ML-r2SCAN meta-GGA predicts that the (111) surface of Y2MgS4 [Fd-3m, No. 227] has an energy of filled surface states above the top of the valence band of 0.535 eV.
ML-r2SCAN+rVV10 gives Ba6ZnAg2Ge3Te2Se12 [P312] a predicted hydrostatic deformation potential of the lowest direct gap (dE/d ln V) of -0.40 eV.
ML-r2SCAN+rVV10 predicts that Ag2BaGeTe4 [I-4] has a Pugh ratio (K/G) of 3.22.
ML-r2SCAN+U shifted to the HSE06 gap gives GaSbTcO6 [P42nm, No. 102] a birefringence in the long-wavelength limit of 0.120.